crystal; symmetry; method; DOS at the Fermi level [per eV per atom]
Y8Mg2Ge; C2/m, monoclinic; ML-DFT (r2SCAN); 0.79